a-SiO2/a-HfO2 interface with B–W oxide interlayer (cation ratio 75:25)
functional: ML-r2SCAN
remark: a learned potential made the glass; this method failed a lab check; the HfO2 is largely crystalline
threshold shift: -0.197 V

a-SiO2/a-HfO2 interface with Ga–Ca oxide interlayer (cation ratio 75:25)
functional: ML-r2SCAN
remark: a learned potential made the glass; this method failed a lab check; the HfO2 is largely crystalline
threshold shift: -0.215 V

amorphous SiO2/HfO2 with an oxide layer of 75% Lu and 25% Ga
functional: ML-r2SCAN
remark: a learned potential made the glass; this method failed a lab check; the HfO2 is largely crystalline
threshold shift: -0.171 V

a-SiO2/a-HfO2 interface with Ga–Ti oxide interlayer (cation ratio 50:50)
functional: ML-r2SCAN
remark: a learned potential made the glass; this method failed a lab check; the HfO2 is largely crystalline
threshold shift: 0.046 V

a-SiO2/a-HfO2 interface with Zr–Al oxide interlayer (cation ratio 75:25)
functional: ML-r2SCAN
remark: a learned potential made the glass; this method failed a lab check; the HfO2 is largely crystalline
threshold shift: -0.028 V

a-SiO2/a-HfO2 interface with Sr–W oxide interlayer (cation ratio 50:50)
functional: ML-r2SCAN
remark: a learned potential made the glass; this method failed a lab check; the HfO2 is largely crystalline
threshold shift: -0.662 V

amorphous SiO2/HfO2 with an oxide layer of 75% La and 25% Sn
functional: ML-r2SCAN
remark: a learned potential made the glass; this method failed a lab check; the HfO2 is largely crystalline
threshold shift: -0.525 V

a-SiO2/a-HfO2 interface with La–Sr oxide interlayer (cation ratio 50:50)
functional: ML-r2SCAN
remark: a learned potential made the glass; this method failed a lab check; the HfO2 is largely crystalline
threshold shift: -0.957 V